## Ba3In2O6 (001)/monoclinic ZrO2 (111) stack
ML-r2SCAN+rVV10 results
remark: this method failed a lab check
W_sep: 1.18 J/m²

## Ge2 Li2 Mn1 Se6 (I4/mcm, No. 140), at 300 K
ML-r2SCAN+rVV10 results
isotopically pure lattice thermal conductivity: 2.01 W m⁻¹ K⁻¹

## Cr1 I2 O6 (P-1, No. 2)
ML-r2SCAN+U results
bulk modulus B: 39.3 GPa

## Ca3 In2 Mg3 (I4/mmm, No. 139)
ML-r2SCAN meta-GGA results
unscreened plasma frequency: 4.33 eV

## CuAlGeS4 (I-4), N on S's site
ML-HSE06 hybrid DFT results
remark: further charges may be stable
trap level Et − Ev (0/-1): 1.15 eV

## Co4 Fe2 Pd3 Zn3 (I-4, No. 82)
ML-r2SCAN meta-GGA results
unscreened plasma frequency: 5.18 eV

## Au1 Mn1 Te4 (P2/m, No. 10)
ML-r2SCAN meta-GGA results
bulk modulus B: 28.9 GPa

## NiTe2/single-layer BiOCl junction
ML-r2SCAN+rVV10 with HSE06 band edges results
remark: this method failed a lab check
electron injection barrier: -0.01 eV